Estimates, from a fitted model

Columns: ML-estimated formation enthalpy [eV/atom]; ML-estimated thermal conductivity k [W m⁻¹ K⁻¹]; ML-estimated melting temperature [K]
TmAgS2 [Pnma]: -1.5, 1.07, 1474
Gd3Bi: -0.66, 2.70, 1818
Cu0.57Ga0.03Pd0.24Rh0.16: -0.10, 53, 1275
ClEu3O4: -3.3, 3.85, 2035
BaSnOF4: -3.2, 1.58, 1261
CsPrO2: -2.8, 1.68, 1872
K4Re6S11: -0.8, 2.22, 1246
Ca2CoMoO6: -2.5, 2.36, 1782